Formula	Method	Remark	Electron injection barrier [eV]
SrCaSn (001) with a TiRu (100) overlayer	ML-r2SCAN+rVV10 with HSE06 band edges	this method failed a lab check	0.49
SiO2 (001) [P41212] with a Sb2Te (0001) overlayer	ML-r2SCAN+rVV10 with HSE06 band edges	this method failed a lab check	3.16
Bi2GeTe4 (0001) with a Li (111) overlayer	ML-r2SCAN+rVV10 with HSE06 band edges	this method failed a lab check	-0.46
Rb2S (111) with a Nb (110) overlayer, lattice match 2	ML-r2SCAN+rVV10 with HSE06 band edges	this method failed a lab check	0.72
Fm-3m Rh(110) on I-42d ZnGeP2(101)	ML-r2SCAN+rVV10 with HSE06 band edges	this method failed a lab check	1.22
KH (100) with a hexagonal Co (0001) overlayer, lattice match 2	ML-r2SCAN+rVV10 with HSE06 band edges	this method failed a lab check	1.06
P6/mmm ZrB2(10-11) on Fd-3m ZnAl2S4(111)	ML-r2SCAN+rVV10 with HSE06 band edges	this method failed a lab check	1.02
BiPO4 (10-10) with a LaPt2 (110) overlayer	ML-r2SCAN+rVV10 with HSE06 band edges	this method failed a lab check	1.67
Zr3GeO8 (101) with an α-W (110) overlayer	ML-r2SCAN+rVV10 with HSE06 band edges	this method failed a lab check	1.50
Pnma CoB(001) on R-3 MgPSe3(0001)	ML-r2SCAN+rVV10 with HSE06 band edges	this method failed a lab check	1.52
Fm-3m Co2FeAl(110) on Fm-3m CaO(100), fit 2	ML-r2SCAN+rVV10 with HSE06 band edges	this method failed a lab check	2.52
Fm-3m Ir(111) on Fm-3m PbSe(100)	ML-r2SCAN+rVV10 with HSE06 band edges	this method failed a lab check	-0.16
HfS2 (0001) with a Co2FeAl (100) overlayer	ML-r2SCAN+rVV10 with HSE06 band edges	this method failed a lab check	0.27
Si3Ge (112) [diamond structure (110)] with a Hf3AlN (001) overlayer	ML-r2SCAN+rVV10 with HSE06 band edges	this method failed a lab check	0.41
Ca2ZnN2 (001) with a Ni2Si (101) overlayer	ML-r2SCAN+rVV10 with HSE06 band edges	this method failed a lab check	0.83
SnS (100) with a TiSi2 (010) [Cmcm] overlayer	ML-r2SCAN+rVV10 with HSE06 band edges	this method failed a lab check	0.21
CaMg2As2 (0001) with a Ti2AlN (0001) overlayer	ML-r2SCAN+rVV10 with HSE06 band edges	this method failed a lab check	0.28
SrGa4O7 (110) with a Ti2AlC (0001) overlayer	ML-r2SCAN+rVV10 with HSE06 band edges	this method failed a lab check	0.05
CoF2 (100) with a Rh (110) overlayer	ML-r2SCAN+rVV10 with HSE06 band edges	this method failed a lab check	2.97
MgF2 (110) with a NiS (11-20) overlayer	ML-r2SCAN+rVV10 with HSE06 band edges	this method failed a lab check	3.67
SiC (110) [F-43m] with a Ti (0001) overlayer	ML-r2SCAN+rVV10 with HSE06 band edges	this method failed a lab check	0.44
ZnTe (110) with a hexagonal Co (10-11) overlayer	ML-r2SCAN+rVV10 with HSE06 band edges	this method failed a lab check	0.84
SrCN2 (01-12) with a FePt (001) overlayer	ML-r2SCAN+rVV10 with HSE06 band edges	this method failed a lab check	1.50
Pm-3m HoMg(110) on Fm-3m CrN(100)	ML-r2SCAN+rVV10 with HSE06 band edges	this method failed a lab check; 4f levels left out	0.43
MgO (100) with a Nb (110) overlayer	ML-r2SCAN+rVV10 with HSE06 band edges	this method failed a lab check	2.61
OsAs2 (101) with a Mo3Si (110) overlayer	ML-r2SCAN+rVV10 with HSE06 band edges	this method failed a lab check	0.65
SrZn2P2 (0001) with an α-W (100) overlayer	ML-r2SCAN+rVV10 with HSE06 band edges	this method failed a lab check	0.44
I4/m Ti5Te4(110) on Immm CsS(011)	ML-r2SCAN+rVV10 with HSE06 band edges	this method failed a lab check	1.75
HoAuSn (100) with a ZrRu (100) overlayer	ML-r2SCAN+rVV10 with HSE06 band edges	this method failed a lab check; 4f levels left out	0.25
BaGeF6 (11-20) with a Zr2InN (0001) overlayer	ML-r2SCAN+rVV10 with HSE06 band edges	this method failed a lab check	1.30
AgScO2 (0001) with a MoSi2 (001) overlayer	ML-r2SCAN+rVV10 with HSE06 band edges	this method failed a lab check	2.91
CoAl2O4 (100) with a VRh3 (100) overlayer	ML-r2SCAN+rVV10 with HSE06 band edges	this method failed a lab check	2.90